Machine-learning estimates, not calculations

{"compound": "Sr(001) on Ti5Si3(10−10) (Mn5Si3 structure)", "method": "surrogate r2SCAN+rVV10", "remark": "this method has passed no lab check, and failed one on pairs that react", "W_sep [J m-2]": 1.74}
{"compound": "tetragonal Ta₂Se(001)/monoclinic Pd₇Se₂(001) interface", "method": "surrogate r2SCAN+rVV10", "W_sep [J m-2]": 1.1}